Cs2Mg(SeO4)2·6H2O in P21/c by ML-r²SCAN -> hole effective mass m_h* 21.3 m_0
Ac2PH3 in P-3m1, No. 164 by ML-r²SCAN -> hole effective mass m_h* 0.61 m_0